Q: What does ML-DFT-r2SCAN give for indium in titanium at 500 K?
A: The free energy change per solute atom on segregation from the bulk to grain boundaries is -0.2 eV.

Q: What does ML-DFT-r2SCAN give for the Zn impurity in HCP Co at T = 650 K?
A: The free energy change per solute atom on segregation from the bulk to grain boundaries is -0.1 eV.

Q: What does ML-DFT-r2SCAN give for zirconium in iridium at 600 K?
A: The free energy change per solute atom on segregation from the bulk to grain boundaries is -0.8 eV.

Q: What does ML-DFT-r2SCAN give for hafnium in aluminum at 500 K?
A: The free energy change per solute atom on segregation from the bulk to grain boundaries is -0.3 eV.

Task: estimate the ML-DFT-r2SCAN result for phosphorus in nickel at 700 K.
Answer: free energy change per solute atom on segregation from the bulk to grain boundaries -1.0 eV

Q: What does ML-DFT-r2SCAN give for yttrium in cobalt at 600 K?
A: The free energy change per solute atom on segregation from the bulk to grain boundaries is -1.5 eV.

Task: estimate the ML-DFT-r2SCAN result for strontium in ruthenium at 650 K.
Answer: free energy change per solute atom on segregation from the bulk to grain boundaries -1.7 eV

Q: What does ML-DFT-r2SCAN give for H in Ag at 500 K?
A: The free energy change per solute atom on segregation from the bulk to grain boundaries is 0.0 eV.

Task: estimate the ML-DFT-r2SCAN result for magnesium in nickel at 550 K.
Answer: free energy change per solute atom on segregation from the bulk to grain boundaries -0.6 eV

Task: estimate the ML-DFT-r2SCAN result for palladium in molybdenum at 750 K.
Answer: free energy change per solute atom on segregation from the bulk to grain boundaries -1.1 eV

Q: What does ML-DFT-r2SCAN give for zirconium in gold at 700 K?
A: The free energy change per solute atom on segregation from the bulk to grain boundaries is -0.2 eV.

Task: estimate the ML-DFT-r2SCAN result for copper in gold at 600 K.
Answer: free energy change per solute atom on segregation from the bulk to grain boundaries -0.1 eV